- BiGaY6Te8 (Immm, orthorhombic): ML-DFT-r2SCAN formation energy -1.4 eV per atom
- Ni7MnS16 (R-3): ML-DFT-r2SCAN formation energy -0.4 eV per atom
- In3Pd4Pt9N32 (Cm, monoclinic): ML-r2SCAN+rVV10 formation energy 0.2 eV per atom
- Ba4Mn2ScSbO10F (I41md): ML-DFT-r2SCAN formation energy -2.8 eV per atom
- Ca3Co5Y2Si5 (Pmm2, orthorhombic): ML-DFT-r2SCAN formation energy -0.5 eV per atom
- Zr5Tc6Ni5Ru4 (Fm-3m): ML-r2SCAN+rVV10 formation energy -0.3 eV per atom
- Al5P3Te3 (I-4m2, tetragonal): ML-DFT-r2SCAN formation energy -0.6 eV per atom
- La2Pd9Cu (P4/mmm): ML-DFT-r2SCAN formation energy -0.5 eV per atom